Surrogate-model predictions

Q: What does surrogate HSE06 give for Ru(i) diffusion in cadmium telluride (CdTe) (1+ charge state)?
A: The migration barrier is 0.7 eV.

Q: What does estimated HSE06 give for As replacing O next to In replacing Al in rhombohedral lanthanum aluminate?
A: The binding energy (positive = bound) for neutral pair from neutral constituents is 0.15 eV.

Task: estimate the ML-estimated HSE06 result for Be replacing Ge next to a missing O atom in α-quartz germanium dioxide.
Answer: binding energy (positive = bound) for Be(Ge)[-1] + v(O)[+2] -> (Be(Ge)-v(O))[+1] 3 eV

Q: What does estimated HSE06 give for Ge replacing Sc next to Y replacing Sc in bixbyite scandium oxide?
A: The binding energy (positive = bound) for Ge(Sc)[-3] + Y(Sc)[0] -> (Ge(Sc)-Y(Sc))[-3] is 0.24 eV.

Task: estimate the estimated HSE06 result for Mo(i) diffusion in fluorite-type calcium fluoride (Fm-3m, No. 225) (3+ charge state).
Answer: migration barrier 2.57 eV

Task: estimate the estimated HSE06 result for B replacing Y next to Nb replacing Y in cubic yttrium oxide.
Answer: binding energy (positive = bound) for B(Y)[-2] + Nb(Y)[0] -> (B(Y)-Nb(Y))[-2] 0.77 eV

Q: What does ML-predicted HSE06 give for B on C's site next to Si on C's site in C (Fd-3m)?
A: The binding energy (positive = bound) for B(C)[-1] + Si(C)[0] + 2 h⁺ -> (B(C)-Si(C))[+1] is 0.58 eV.

Task: estimate the estimated HSE06 result for Be replacing W next to Ga replacing W in 2H-tungsten disulfide.
Answer: binding energy (positive = bound) for Be(W)[-2] + Ga(W)[-1] -> (Be(W)-Ga(W))[-3] -0.42 eV